Properties predicted by machine learning:

Q: What does ML-r2SCAN meta-GGA give for Mg₂ZnWO₆ (space group P2₁)?
A: The electron polaron binding energy Ep is 290 meV.